Compound	Theory	Remark	Hole barrier [eV]
cubic LuMg(100)/hexagonal BN(0001)	ML-r²SCAN+rVV10 with HSE06 band edges	this method failed a lab check	4.3
cubic TiN(100)/orthorhombic P(010)	ML-r²SCAN+rVV10 with HSE06 band edges	this method failed a lab check	0.3
tetragonal Ti4O5(001)/rhombohedral RbTmO2(10-14), coincidence cell 2	ML-r²SCAN+rVV10 with HSE06 band edges	this method failed a lab check; 4f levels left out	4.6
cubic ScPt3(111)/trigonal HfS2(0001)	ML-r²SCAN+rVV10 with HSE06 band edges	this method failed a lab check	1.6
orthorhombic Cu3Sn(100)/orthorhombic SrGd2O4(001)	ML-r²SCAN+rVV10 with HSE06 band edges	this method failed a lab check; 4f levels left out	3.0
rhombohedral PtCoO2(0001)/trigonal CaMg2N2(0001), coincidence cell 2	ML-r²SCAN+rVV10 with HSE06 band edges	this method failed a lab check	1.2
Pm-3m PrMg(110) on Cmcm TlI(001)	ML-r²SCAN+rVV10 with HSE06 band edges	this method failed a lab check; 4f levels left out	1.9
Cmcm ZrSi(111) on I-43d Bi4Ge3O12(110)	ML-r²SCAN+rVV10 with HSE06 band edges	this method failed a lab check	3.0